Machine-learning estimates for known or invented materials:

Calculations on La(001) on B-terminated rhenium diboride-type ReB$_2$(0001) with ML-r2SCAN+rVV10 (remark: this method failed a lab check) yield a work of separation of 3.18 J/m2.